1. Fr3TaTe2Se2 (space group Pnma), temperature: 300: ML-r2SCAN+rVV10 average LTC at 300 K excluding isotope scattering, from r2SCAN Boltzmann transport calculations 0.240 W/(m·K)
2. non-crystalline Sn0.37Al0.33In0.19Si0.11O1.74: ML-r²SCAN (remark: a learned potential made the glass) εs 11.8